# Properties predicted by machine learning for possibly hypothetical materials

Calculations on a largely disordered Lu electrode on a-HfO<sub>2</sub> with ML-r2SCAN meta-GGA (remark: a learned potential made the glass) yield a work of adhesion W<sub>ad</sub> for rigid separation of 4.8 J/m².

Calculations on the GdSi/GaN(000-1) interface with ML-r2SCAN with HSE06 band edges (remark: this method failed a lab check; 4f levels left out) yield an electron injection barrier of 0.7 eV.